Surrogate-model predictions

Formula, Functional, Remark, Result
orthorhombic PtSi(100) on top of rhombohedral Ba3Nb2O8(0001), surrogate r2SCAN+rVV10, this method failed a lab check: work of separation, work per unit area to separate the interface into two free surfaces 1.2 J/m²
CsCl-type SmRh(100) on top of cubic KCl(100), surrogate r2SCAN+rVV10, this method failed a lab check: work of separation, work per unit area to separate the interface into two free surfaces 0.63 J/m²
hexagonal Zr5Al3C(10-10) on top of perovskite LaLuO3(100), surrogate r2SCAN+rVV10, this method failed a lab check: work of separation, work per unit area to separate the interface into two free surfaces 1.93 J/m²
rhombohedral Pd20Te7(11-20) on top of trigonal NiTe2(0001), surrogate r2SCAN+rVV10, -, work per unit area to separate the interface into two free surfaces 1.34 J/m²
RuAl(110)/HfSi2(101), surrogate r2SCAN+rVV10, "this method has passed no lab check, and failed one on pairs that react", reversible work per unit area to separate the interface into two free surfaces 3.61 J/m²
fcc Ag(110) on top of anti-ThCr2Si2-type La2BiO2(103), surrogate r2SCAN+rVV10, -, work per unit area to separate the interface into two free surfaces 1.13 J/m²
hexagonal ZrB2(0001) on top of cubic CdTe(111)B, surrogate r2SCAN+rVV10, this method failed a lab check: work of separation, work per unit area to separate the interface into two free surfaces 2.54 J/m²
Pt(111)/Zr-terminated SrZrO3(101), surrogate r2SCAN+rVV10, this method failed a lab check: a work of adhesion's change between two substrates, reversible work per unit area to separate the interface into two free surfaces 1.43 J/m²
orthorhombic CuTe(001) on top of CsCl-type HoHg(111), surrogate r2SCAN+rVV10, -, work per unit area to separate the interface into two free surfaces 1.83 J/m²
cubic YbHg(111) on top of cubic BaF2(111), surrogate r2SCAN+rVV10, this method failed a lab check: work of separation, work per unit area to separate the interface into two free surfaces 0.88 J/m²
orthorhombic PtGe(011) on top of fluorite-type NiSi2(110), surrogate r2SCAN+rVV10, -, work per unit area to separate the interface into two free surfaces 1.66 J/m²
orthorhombic SrNbO3(010) on top of cubic LuPd(110), surrogate r2SCAN+rVV10, -, work per unit area to separate the interface into two free surfaces 1.96 J/m²
cubic RuAl(110) on top of cubic PtSn2(110), surrogate r2SCAN+rVV10, -, work per unit area to separate the interface into two free surfaces 2.59 J/m²
I4/mcm Ta2B(001) on Fm-3m Pt(110), surrogate r2SCAN+rVV10, -, work per unit area to separate the interface into two free surfaces 5.93 J/m²
Co(0001)/TaN-terminated Ta2N(11−21), surrogate r2SCAN+rVV10, "this method has passed no lab check, and failed one on pairs that react", reversible work per unit area to separate the interface into two free surfaces 4.34 J/m²
orthorhombic Cu2SnTe3(101) on top of fcc Pt(111), surrogate r2SCAN+rVV10, -, work per unit area to separate the interface into two free surfaces 2.27 J/m²
tetragonal Ba2ZrO4(001) on top of hexagonal YCuO2(11-20), surrogate r2SCAN+rVV10, -, work per unit area to separate the interface into two free surfaces 1.36 J/m²
Cd(0001)/Ta-terminated Ta2AlC(0001), surrogate r2SCAN+rVV10, "this method has passed no lab check, and failed one on pairs that react", reversible work per unit area to separate the interface into two free surfaces 3.09 J/m²
hexagonal WC(11-20) on top of hexagonal YCu5(0001), surrogate r2SCAN+rVV10, -, work per unit area to separate the interface into two free surfaces 3.91 J/m²
hexagonal Nb2AlC(0001) on top of orthorhombic Ag2BaSnS4(100), surrogate r2SCAN+rVV10, this method failed a lab check: work of separation, work per unit area to separate the interface into two free surfaces 2.81 J/m²
P-43m Cu3VS4(110) on C2/m SrBi2O4(100), surrogate r2SCAN+rVV10, -, work per unit area to separate the interface into two free surfaces 0.54 J/m²
tetragonal CrO2(100) on top of cubic NaCl(100), surrogate r2SCAN+rVV10, this method failed a lab check: work of separation, work per unit area to separate the interface into two free surfaces 0.48 J/m²
P63/mmc Ru(10-10) on R-3m KPrS2(10-14), surrogate r2SCAN+rVV10, this method failed a lab check: work of separation, work per unit area to separate the interface into two free surfaces 1.85 J/m²
rutile IrO2(100) on top of cubic Ir(110), surrogate r2SCAN+rVV10, -, work per unit area to separate the interface into two free surfaces 3.26 J/m²